Properties predicted by machine learning for real and hypothetical materials (not calculations).

According to ML-r2SCAN+U, monoclinic SrMgAlF₇ [#14] has a bulk modulus of 74 GPa.
At the ML-r2SCAN+rVV10 level, Au(001) on LaInO3(100) (orthorhombic perovskite structure) (remark: this method failed a lab check) shows a work of interfacial separation per unit area of 1.07 J/m².